Calculated results with some random noise added

According to approximate HSE06, W on Hf's site next to a vacancy of O in m-HfO2 has an association energy for W_Hf(-1) + v_O(-1) → W_Hf–v_O(-2) of 1.78 eV.
At the approximate HSE06 level, Ge occupying one Al site immediately neighbouring Zr occupying one Al site in alpha-Al2O3 (space group R-3c) shows a fixed-charge binding energy (q = -2) of 1.54 eV.
According to approximate HSE06, Zn occupying one Si site in the first coordination shell of the V_Si defect in diamond cubic Si has a defect-pair binding energy for Zn_Si(-1) + v_Si(0) → Zn_Si–v_Si(-1) of 1.99 eV.
According to approximate HSE06, the Hf_Ga-Li_Ga complex in β-Ga2O3 has a binding energy (positive if they attract) (Hf_Ga(+1) + Li_Ga(+1) → Hf_Ga–Li_Ga(+2)) of -0.3 eV.
At the approximate HSE06 level, a complex of B at a Ge site and a missing Ge atom in germanium shows a defect-pair binding energy for B_Ge(-1) + v_Ge(0) → B_Ge–v_Ge(-1) of -0.43 eV.
According to approximate HSE06, Sn on Ga's site next to a vacancy of In in crystalline InGaZnO4, with Ga and Zn ordered in rows (remark: the host may rearrange around Sn_Ga–v_In(+1); Sn_Ga–v_In can rearrange into a lower defect; the host may rearrange around v_In(0)) has a binding energy of the pair in charge state +1 of 0.64 eV.
At the approximate HSE06 level, a complex of F at a N site and a vacant Ga site in hexagonal GaN shows a fixed-charge binding energy for F_N(+2) + v_Ga(-1) → F_N–v_Ga(+1) of 2.82 eV.
According to approximate HSE06, As occupying one Ga site paired with one Cu atom in place of a host Ga atom at nearest-neighbour distance in zinc-blende GaAs has a fixed-charge binding energy (q = 0) of 0.96 eV.
At the approximate HSE06 level, C on O's site next to a vacancy of O in HfZrO4 (space group Pc) (an ordered alloy) (remark: the host may rearrange around C_O–v_O(+6); C_O–v_O(+6) may not be converged; the host may rearrange around C_O(+4)) shows a binding energy of the pair in charge state +6 of -0.3 eV.
According to approximate HSE06, the B_Mg-V_Mg complex in MgO (space group Fm-3m) has a binding energy of the pair in charge state -1 of 1.49 eV.
According to approximate HSE06, a complex of an Al_Si substitution and a B_Si substitution in 4H-SiC has a neutral binding energy of 0.65 eV.
According to approximate HSE06, the O monovacancy as a nearest neighbour of substitutional S on the O site in wurtzite ZnO has a binding energy of the neutral pair of 0.72 eV.
According to approximate HSE06, a single C atom replacing O immediately neighbouring the V_O defect in monoclinic ZrO2 has a binding energy (positive if they attract) (C_O(-2) + v_O(+1) → C_O–v_O(-1)) of 0.97 eV.
According to approximate HSE06, Hf substituting for Si paired with S on the O site in α-quartz SiO2 (remark: some electrons of Hf_Si–S_O(-2) may be the host's own; the host may rearrange around Hf_Si–S_O(-2)) has a defect-pair binding energy for Hf_Si(-1) + S_O(0) + e⁻ → Hf_Si–S_O(-2) of 1.29 eV.
According to approximate HSE06, substitutional antimony on the silicon sublattice beside boron in place of one silicon atom in SiGe, ordered as zinc blende (the real alloy is random) (remark: B_Si(-1) can rearrange into a lower defect) has an energy released by the reaction B_Si(-1) + Sb_Si(+1) → B_Si–Sb_Si(0) of 0.35 eV.
According to approximate HSE06, a complex of Hf at an Al site and substitutional Zr on the Al sublattice in 2H-AlN has an association energy for Hf_Al(0) + Zr_Al(-1) → Hf_Al–Zr_Al(-1) of 1.48 eV.